Surrogate-model predictions

formula  symmetry  case  method  remark  result
wurtzite GaN  P63mc  N_i defect as a nearest neighbour of Be on the Ga sublattice  estimated HSE06  shallow levels aren't counted  ε(+1/0) referenced to the valence band edge 1.03 eV
alpha-Al2O3  -  Be on the Al sublattice next to Be at a site normally held by Al  surrogate HSE06  -  binding energy of the neutral pair 0.83 eV
alpha-CaF2  -  Si_Ca-Y_Ca pair  estimated HSE06  shallow levels aren't counted  ε(+1/-1) − E_V 7.99 eV
beta-Si3N4  -  nearest-neighbour configuration of N at a site normally held by Si and S at a site normally held by N  ML-predicted HSE06  shallow levels aren't counted  transition level above valence band (+1/0) 1.49 eV
Y2O3  Ia-3  P substituting O and migrating via a O vacancy carrying total charge -1, bixbyite  surrogate r2SCAN  -  migration barrier 2.9 eV
zinc-blende GaP  -  extra Fe atom between lattice sites adjacent to one Cu atom in an interstitial position  estimated HSE06  -  pair binding energy (Cu_i(+1) + Fe_i(+1) → Cu_i–Fe_i(+2)) -0.11 eV
4H-silicon carbide  -  pair made of Li replacing C and vanadium replacing Si  estimated DFT-HSE06  shallow levels aren't counted  double acceptor level (2−/1−) above E_v 2 eV
low quartz (SiO2)  -  Ca on the Si sublattice paired with an empty Si lattice site at nearest-neighbour distance  ML-HSE06  -  neutral complex dissociation energy 4.19 eV
wurtzite ZnO  P63mc  Ag on Zn's site next to Sr on Zn's site  estimated HSE06  shallow levels aren't counted  ε(0/-1) above the valence band maximum 1.2 eV
InGaZnO4  P2/m  interstitial Zn next to interstitial Zn, an ordered alloy  ML-estimated HSE06  -  binding energy (positive if they attract) (Zn_i(+2) + Zn_i(+2) → Zn_i–Zn_i(+4)) -1.13 eV
c-BN  -  substitutional Sr on the B sublattice beside Se at a N site  ML-HSE06  -  fixed-charge binding energy for Se_N(+1) + Sr_B(+1) → Se_N–Sr_B(+2) 0.56 eV
monoclinic HfO2  P21/c  Sc on Hf's site next to interstitial Co  ML-estimated HSE06  -  pair binding energy at total charge 0 0.48 eV
diamond-cubic Ge  -  B_Ge substitution paired with an extra, interstitial Cr atom  ML-HSE06  shallow levels aren't counted  location of ε(+1/0) above the valence band edge 0.31 eV
rutile SnO2  -  nearest-neighbour pair of one La atom in place of a host Sn atom and Ga at a site normally held by Sn  ML-HSE06  -  pair binding energy (Ga_Sn(-1) + La_Sn(-1) → Ga_Sn–La_Sn(-2)) -0.18 eV
monoclinic Ga2O3  -  Na on Ga's site next to a vacancy of Ga  ML-HSE06  shallow levels aren't counted  transition level above valence band (+1/0) 1.34 eV
Hf0.5Zr0.5O2 in hafnia's polar orthorhombic form, with Hf and Zr in alternate (001) planes  -  Al on Zr's site next to Zn on Zr's site  ML-HSE06  shallow levels aren't counted  distance of the +1/0 level below the conduction band 4.98 eV
hafnon, HfSiO4  -  C atom at an interstitial site beside Ti at a Hf site  ML-predicted HSE06  -  pair binding energy at total charge +3 2.03 eV
Si2N2O  Cmc21  interstitial Cl atom paired with F substituting for O at nearest-neighbour distance  ML-predicted HSE06  shallow levels aren't counted  E(0/-2) − E_VBM 5.08 eV
bixbyite In2O3  -  Se_O-F_i complex  estimated HSE06  -  binding energy (positive if they attract) (Se_O(+4) + F_i(+1) → Se_O–F_i(+5)) 2.09 eV
AlAs  F-43m  interstitial Ni atoms carrying total charge +2, zinc-blende  ML-predicted r2SCAN  -  diffusion barrier 0.66 eV
LiTaO3  R3c  Na migration by the interstitial mechanism, rhombohedral, charge +1  ML-estimated r2SCAN  -  energy barrier for diffusion (excluding formation) 1.71 eV
BAs  F-43m  vacancy-mediated Ba diffusion, zinc-blende, on B's site, paired with a vacancy of B, charge -4  surrogate r2SCAN  -  activation energy for migration 3.74 eV
ZnTe  -  Si(i) carrying total charge +2, zinc-blende  ML-predicted r2SCAN  -  migration energy 0.71 eV
zinc-blende GaAs  F-43m  Y on the Ga sublattice next to Li on the Ga sublattice  ML-HSE06  -  binding energy when E_F lies at mid-gap 0.06 eV